Estimated by a model fitted to DFT

Formula, Theory, Remark, Interfacial work of separation [J/m2]
cubic SmRh (100) deposited on cubic GaSb (110), ML-predicted r2SCAN+rVV10, this method failed a lab check: work of separation, 2.62
cubic NiSi2 (110) deposited on rhombohedral TiNb3O6 (10-11), ML-predicted r2SCAN+rVV10, this method failed a lab check: work of separation, 1.19
Pm-3m LuPd(111) on P4/mmm MnPt(110), ML-predicted r2SCAN+rVV10, -, 3.25
cubic YPd3 (100) deposited on cubic SrSe (100), ML-predicted r2SCAN+rVV10, this method failed a lab check: work of separation, 1.27
hexagonal WSe2 (0001) deposited on orthorhombic InGaN2 (010) [wurtzite (10-10)], ML-predicted r2SCAN+rVV10, -, 0.67
tetragonal TaO2 (100) deposited on cubic Si (111), ML-predicted r2SCAN+rVV10, this method failed a lab check: work of separation, 1.53
orthorhombic Pd3S (001) deposited on cubic Ta (110), ML-predicted r2SCAN+rVV10, -, 4.25
cubic PrCd (110) deposited on cubic Ca2Ta2O7 (110), ML-predicted r2SCAN+rVV10, this method failed a lab check: work of separation, 1.24
Fm-3m Fe3Al(100) on P41212 Ti5Si4(001), ML-predicted r2SCAN+rVV10, -, 4.32
P-421c Pd4Se(100) on P6/mmm BaAg5(0001), ML-predicted r2SCAN+rVV10, -, 2.88
R-3m Ti8C5(01-12) on Fd-3m Fe3O4(100), ML-predicted r2SCAN+rVV10, -, 4.71
orthorhombic PbO (100) deposited on orthorhombic FeP2 (001), ML-predicted r2SCAN+rVV10, -, 0.82
P63/mcm Hf5Ge3(0001) on I4/mmm Ba2ZnN2(101), ML-predicted r2SCAN+rVV10, this method failed a lab check: work of separation, 2.23
cubic CuS2 (100) deposited on tetragonal V3B2 (100), ML-predicted r2SCAN+rVV10, -, 4.43
hexagonal Tm (0001) deposited on rhombohedral Cr2O3 (01-12), ML-predicted r2SCAN+rVV10, this method failed a lab check: work of separation, 3.47
hexagonal V2AlC (0001) deposited on orthorhombic Rb2S3 (110), ML-predicted r2SCAN+rVV10, this method failed a lab check: work of separation, 1.89
Fm-3m KF(100) on Fm-3m NaBr(100), ML-predicted r2SCAN+rVV10, -, 0.24
orthorhombic Cu3Ge (001) deposited on orthorhombic Sr2Si (001), ML-predicted r2SCAN+rVV10, this method failed a lab check: work of separation, 1.85
tetragonal MoSi2 (101) deposited on cubic SmRh (100), ML-predicted r2SCAN+rVV10, -, 4.42
hexagonal Pd2Ge (11-21) deposited on cubic CoSb3 (110), ML-predicted r2SCAN+rVV10, this method failed a lab check: work of separation, 2.07
rhombohedral NiS (02-21) deposited on tetragonal CuAlTe2 (103), ML-predicted r2SCAN+rVV10, this method failed a lab check: work of separation, 1.07
Cmc21 Rb2Se3(110) on Pnma YF3(101), ML-predicted r2SCAN+rVV10, -, 0.49
Pbcn V2C(111) on Fm-3m ZrC(100), ML-predicted r2SCAN+rVV10, -, 3.18
tetragonal W2B (101) deposited on orthorhombic V6Si5 (110), ML-predicted r2SCAN+rVV10, -, 5.24
orthorhombic Ag2GeS3 (010) deposited on hexagonal MoSe2 (0001), ML-predicted r2SCAN+rVV10, -, 0.32
cubic TmNiSb (110) deposited on rhombohedral B6P (10-11), ML-predicted r2SCAN+rVV10, -, 2.81
cubic LaNi2 (110) deposited on hexagonal WN (10-10), ML-predicted r2SCAN+rVV10, -, 2.91
cubic TmTl (111) deposited on cubic NdTe (100), ML-predicted r2SCAN+rVV10, -, 1.24
hexagonal Mg (10-10) deposited on hexagonal SrTa4O11 (10-12), ML-predicted r2SCAN+rVV10, this method failed a lab check: work of separation, 1.36
monoclinic Cu6Sn5 (001) deposited on rhombohedral KPrO2 (10-14), ML-predicted r2SCAN+rVV10, this method failed a lab check: work of separation, 0.8
cubic MgAg (100) deposited on monoclinic MoO2 (100), ML-predicted r2SCAN+rVV10, -, 2
cubic Nb3Au (100) deposited on tetragonal Zr3GeO8 (001), ML-predicted r2SCAN+rVV10, this method failed a lab check: work of separation, 2.27